Surrogate-model predictions

ZrB12(100) on MgSiN2(010)
functional: estimated r2SCAN+rVV10
remark: this method failed a lab check: work of separation
work of separation: 3.4 J/m²

YP(100) on K2SiF6(111)
functional: estimated r2SCAN+rVV10
remark: this method failed a lab check: work of separation
work of separation: 0.2 J/m²